Surrogate-model predictions

{"formula": "P63/mmc Mg(0001) on Pm-3m LaCd(100)", "xc": "ML-estimated r2SCAN+rVV10", "W_sep [J/m²]": 1.43}
{"formula": "Pm-3m NdZn(111) on C2/m TaAs2(20-1)", "xc": "ML-estimated r2SCAN+rVV10", "W_sep [J/m²]": 2.5}
{"formula": "Pd7Se4 (010) deposited on NiGe (001)", "xc": "ML-estimated r2SCAN+rVV10", "W_sep [J/m²]": 2.54}
{"formula": "hexagonal BN (0001) deposited on SrS (100)", "xc": "ML-estimated r2SCAN+rVV10", "W_sep [J/m²]": 0.34}
{"formula": "TlSbTe2 (0001) deposited on BaAu2O4 (110)", "xc": "ML-estimated r2SCAN+rVV10", "W_sep [J/m²]": 0.89}
{"formula": "TiAlN2 (110) [rock salt (100)] deposited on YbHg (100)", "xc": "ML-estimated r2SCAN+rVV10", "W_sep [J/m²]": 1.3}
{"formula": "Pd2Ge (10-10) deposited on Ti5Si4 (001)", "xc": "ML-estimated r2SCAN+rVV10", "W_sep [J/m²]": 3.9}
{"formula": "hexagonal CdS (10-10) deposited on RuS2 (100)", "xc": "ML-estimated r2SCAN+rVV10", "W_sep [J/m²]": 0.76}
{"formula": "Ti5Al2C3 (0001) deposited on CaMoO4 (001)", "xc": "ML-estimated r2SCAN+rVV10", "remark": "this method failed a lab check: work of separation", "W_sep [J/m²]": 3.07}
{"formula": "Sr3As4 (010) deposited on PtS (110)", "xc": "ML-estimated r2SCAN+rVV10", "W_sep [J/m²]": 1.56}
{"formula": "Ni5Ge3 (100) deposited on TbMg (110)", "xc": "ML-estimated r2SCAN+rVV10", "W_sep [J/m²]": 3.06}
{"formula": "LiPd (0001) deposited on Zn2PN3 (100)", "xc": "ML-estimated r2SCAN+rVV10", "remark": "this method failed a lab check: work of separation", "W_sep [J/m²]": 1.63}
{"formula": "V2AlC (0001) deposited on TaIr3 (111)", "xc": "ML-estimated r2SCAN+rVV10", "W_sep [J/m²]": 6.81}
{"formula": "NbB2 (10-11) deposited on MoP (10-10)", "xc": "ML-estimated r2SCAN+rVV10", "W_sep [J/m²]": 2.17}
{"formula": "Mo2B (211) deposited on CuAu (110)", "xc": "ML-estimated r2SCAN+rVV10", "W_sep [J/m²]": 3.36}
{"formula": "P-6m2 TaN(11-20) on Pm-3m FeNi3(111)", "xc": "ML-estimated r2SCAN+rVV10", "W_sep [J/m²]": 3.7}